Machine-learning estimates for materials that may not exist (not calculations).

Calculations on NbAlW₂O₆ (space group P6₃22) with ML-r2SCAN yield a bulk modulus K of 229 GPa. Calculations on Sc₄Cu₂AgIn (space group R-3m) with ML-r2SCAN yield a bulk modulus K of 88 GPa. With ML-r2SCAN, we obtain for crystalline TiLuN₂ in contact with Al₂O₃, with 7 interfacial O atoms per nm² (remark: a learned potential made the glass) an ideal work of separation with unrelaxed surfaces of 3.73 J/m². Calculations on GePo (space group R3m) with ML-r2SCAN+rVV10 yield a modulus of rigidity of 25.3 GPa. With ML-r2SCAN, we obtain for Ta₃W in contact with Al₂O₃ (remark: a learned potential made the glass) an ideal work of separation with unrelaxed surfaces of 3.08 J/m². Calculations on ZnSc₃InGa₄IrO₁₅ (space group C2/m) with ML-r2SCAN yield a high-frequency dielectric constant ε∞ of 4.63. Calculations on ZnSe/HgₓZn₁₋ₓSe (x = 0.125), strained to Si (001) with ML-HSE06 + SOC (remark: this method failed a lab check) yield a hole barrier from ZnSe into Hg₀.₁₂₅Zn₀.₈₇₅Se of -0.15 eV. Calculations on O₂Tl (space group Pnma) with ML-r2SCAN, quasi-harmonic to first order yield an αV/3 at 300 K (r2SCAN) of 14.7 ×10⁻⁶ K⁻¹.